AuBe on amorphous HfO2 with 7 O/nm² between them
functional: ML-r2SCAN meta-GGA
remark: a learned potential made the glass
unrelaxed work of separation: 4.40 J/m2

Os3Lu–a-Al2O3 interface
functional: ML-r2SCAN meta-GGA
remark: a learned potential made the glass
unrelaxed work of separation: 2.70 J/m2

Y3Ta–a-ZrO2 interface
functional: ML-r2SCAN meta-GGA
remark: a learned potential made the glass
unrelaxed work of separation: 4.51 J/m2

Ti3Ni–a-HfO2 interface, with 2 O/nm² at the interface
functional: ML-r2SCAN meta-GGA
remark: a learned potential made the glass
unrelaxed work of separation: 3.94 J/m2